ML-r2SCAN+rVV10 gives amorphous Zr42Ta37Sc21 oxide (remark: a learned potential made the glass) a Young's modulus E of 121 GPa.
ML-r2SCAN+rVV10 gives amorphous Sb4Se96 (remark: a learned potential made the glass) a Young's modulus E of 11.9 GPa.
ML-r2SCAN+rVV10 gives non-crystalline yttrium-tungsten-silicon-antimony (21 at.% Y, 7 at.% W, 46 at.% Si and 26 at.% Sb) (remark: a learned potential made the glass) a Young's modulus E of 71 GPa.
ML-r2SCAN+rVV10 gives amorphous Ge34Sb23Se43 (remark: a learned potential made the glass) a Young's modulus E of 29.0 GPa.